Q: What does ML-r²SCAN give for Ca₃Na₄Si₂N₆ (C2/m)?
A: The elastic stiffness C12 is 50 GPa.

Q: What does ML-r²SCAN give for Pd2ZrIr (P4/mmm)?
A: The elastic stiffness C12 is 174 GPa.

Q: What does ML-r²SCAN give for Cr₃Hf₄P₈ (P4̄m2)?
A: The elastic stiffness C12 is 79 GPa.

Q: What does ML-r2SCAN+rVV10 give for C₁₃H₁₇FO₂ (C2)?
A: The elastic stiffness C12 is 7 GPa.

Task: estimate the ML-r²SCAN result for Rh₅SbAs (P4/mmm).
Answer: elastic stiffness C12 170 GPa

Task: estimate the ML-r2SCAN+rVV10 result for V3OF11 (P21).
Answer: elastic stiffness C12 9 GPa

Task: estimate the ML-r²SCAN result for In₃Rh₆Fe (P2₁/m).
Answer: elastic stiffness C12 145 GPa

Task: estimate the ML-r²SCAN result for In₁₂PdLa₄ (Im3̄m).
Answer: elastic stiffness C12 36 GPa

Task: estimate the ML-r2SCAN+rVV10 result for Ho₂BaSe₄ (Aem2).
Answer: elastic stiffness C12 33 GPa

Task: estimate the ML-r2SCAN+U result for NiMg₃Si₂O₈ (R3̄m).
Answer: elastic stiffness C12 112 GPa

Q: What does ML-r²SCAN give for IrPd₄Hf (F4̄3m)?
A: The elastic stiffness C12 is 166 GPa.

Task: estimate the ML-r²SCAN result for RhCoGe₂ (Pmc2₁).
Answer: elastic stiffness C12 113 GPa

Q: What does ML-r2SCAN+rVV10 give for NbO₂F (Pnma)?
A: The elastic stiffness C12 is 14 GPa.

Task: estimate the ML-r²SCAN result for Co₆Y₃La₃H₁₆ (Pm).
Answer: elastic stiffness C12 55 GPa

Q: What does ML-r²SCAN give for NaY₈Se₇ (Fm3̄m)?
A: The elastic stiffness C12 is 28 GPa.

Task: estimate the ML-r²SCAN result for La3Co (Cmcm).
Answer: elastic stiffness C12 21 GPa

Q: What does ML-r²SCAN give for Mg5N6 (P63/mcm)?
A: The elastic stiffness C12 is 84 GPa.

Q: What does ML-r²SCAN give for PdRhSc₄La₂ (Amm2)?
A: The elastic stiffness C12 is 46 GPa.

Q: What does ML-r²SCAN give for Sr₂SiO₄ (P2₁/c)?
A: The elastic stiffness C12 is 56 GPa.

Task: estimate the ML-r2SCAN+U result for FeTi3Zn2(PO4)6 (P1).
Answer: elastic stiffness C12 103 GPa

Task: estimate the ML-r²SCAN result for InFeBa₃ (Pm3̄m).
Answer: elastic stiffness C12 14 GPa

Task: estimate the ML-r2SCAN+rVV10 result for AgGaTeSe (Cc).
Answer: elastic stiffness C12 36 GPa

Task: estimate the ML-r2SCAN+U result for BiYCr2O8 (C2/m).
Answer: elastic stiffness C12 48 GPa

Task: estimate the ML-r²SCAN result for Ru₄In₅ScY₅ (Immm).
Answer: elastic stiffness C12 74 GPa